| Crystal | Space group | Case | Method | Remark | Result |
|---|---|---|---|---|---|
| Ga6Zn3AlBa9 | R-3m, no. 166 | - | ML-r²SCAN | - | incompressibility 26 GPa |
| SrZn2CuSn4Sb6 | Cmcm | - | ML-r2SCAN+rVV10 | - | plasma energy 2.8 eV |
| ThCe2Sr3P6 | C2/m, no. 12 | (001) surface | ML-r2SCAN+rVV10 | - | E_surf 1.0 J/m2 |
| Mg6TiGaCu8 | Cmc21 | - | ML-r²SCAN | - | shear modulus of elasticity 42 GPa |
| Hf14ZrPdRu7Au11 | P4/mmm | - | ML-r²SCAN | - | incompressibility 175 GPa |
| PdCsFr2F6 | I4/m, no. 87 | - | ML-r²SCAN | - | heat of formation -2.5 eV/atom |
| bilayer CuS2I | - | - | ML-r2SCAN+rVV10 | this method failed a lab check | reversible work of separation per unit interface area 0.27 J/m2 |
| PtPo7O16 | C2, no. 5 | temperature: 300 | ML-r²SCAN | - | isotope-pure κ_ph at T = 300 K, averaged over directions (BTE, r2SCAN) 1.5 W/(m·K) |
| wurtz-kesterite SnZnLi2S4 | - | (010) surface | ML-r2SCAN+rVV10 | - | ionization potential (IP) 6.5 eV |
| hexagonal Hf3Al3C5(0001) deposited on cubic Th3P4(100) | - | - | ML-r2SCAN+rVV10 | this method failed a lab check | work of separation (WoS) 2.0 J/m2 |
| IrTe | P-3m1 | - | ML-r2SCAN+rVV10, quasi-harmonic to first order | - | mean linear thermal expansion coefficient at 300 K from r2SCAN 11 ppm/°C |
| 4H-SiC with an amorphous CaSiO3 overlayer | - | - | ML-r2SCAN with hybrid band edges | a learned potential made the glass; this method failed a lab check | conduction-band edge of the insulator above that of the semiconductor 1.5 eV |
| Ta2O5(100) covered by CuAu(101) | - | - | ML-r2SCAN+rVV10 with HSE06 band edges | - | electron barrier height 0.7 eV |
| CaBIO6 | Pna21, no. 33 | (010) surface | ML-r²SCAN | - | E_surf 0.8 J/m2 |
| CdMg2Te3 | Cc, no. 9 | - | ML-r2SCAN and r2SCAN+rVV10 | - | total (electronic + ionic) dielectric constant 8 |
| Mo3Bi3Cr4ErO21 | Pna21, no. 33 | - | ML-r2SCAN+U | - | shear modulus of elasticity 74 GPa |
| GaAsSb (Sb content 43.75%)/AlAsSb (Sb content 25%) heterostructure, strained to Ge (001) | - | - | ML-HSE06+SOC | this method failed a lab check | conduction-band edge of the second layer above that of the first layer -0.1 eV |
| B5PS | P31m, no. 157 | - | ML-r2SCAN+rVV10 | without LO-TO splitting | maximum zone-center phonon frequency (no LO-TO splitting) 1008 1/cm |
| NaAsP2O8 | C2/m, no. 12 | - | ML-r²SCAN | without LO-TO splitting | maximum zone-center phonon frequency (no LO-TO splitting) 1291 1/cm |
| PdMgMn | Cmcm, no. 63 | (010) surface | ML-r²SCAN | - | work function Φ 3.8 eV |
| Co2Ca2P2N | Amm2, no. 38 | - | ML-r²SCAN | - | heat of formation -0.9 eV/atom |
| CuCoGa3 | Fmmm, no. 69 | - | ML-r²SCAN | - | incompressibility 116 GPa |
| amorphous Hf49B30Al21 oxynitride with 25% N | - | - | ML-r2SCAN+rVV10 | a learned potential made the glass | E 137 GPa |
| amorphous Ge59Si11Te13S17 | - | - | ML-r2SCAN+D3 | a learned potential made the glass | energy of formation 0.0 eV/atom |
| ordered In0.75Ga0.25P | P-43m, no. 215 | Sn(In) | ML-r2SCAN with HSE06 band edges | further charges may be stable | transition level ε(0/−) measured from the VBM 1.8 eV |
| Al2Mo3O12 | Pbcn | N on O's site | ML-HSE06 | further charges may be stable | transition level ε(0/−) measured from the VBM 2.4 eV |
| Ga2ZnGeP4 | I-42m, no. 121 | (103) surface | ML-r2SCAN+rVV10 | - | E_surf 1.2 J/m2 |
| amorphous SiO2/HfO2 with an oxide layer of 50% Sn and 50% Rb | - | - | ML-r²SCAN | a learned potential made the glass; this method failed a lab check; the HfO2 is largely crystalline | Vth change -1.07 V |
| amorphous Si0.36Y0.25Mg0.23Al0.16Ox | - | - | ML-r²SCAN | a learned potential made the glass | energy of formation -3.2 eV/atom |
| LuSbO4 | Pnc2, no. 30 | Lu(i), under the most favorable growth conditions for the defect | ML-r2SCAN with HSE06 band edges | further charges may be stable | defect formation energy E^f for a mid-gap Fermi level 2.8 eV |
| Pt2Mn3NaFr2F18 | Cmc21, no. 36 | - | ML-r2SCAN+U | - | estimated E_gap 1.4 eV |
| LiZr3AlO8 | P-1 | (100) surface | ML-r²SCAN | - | E_surf 1.0 J/m2 |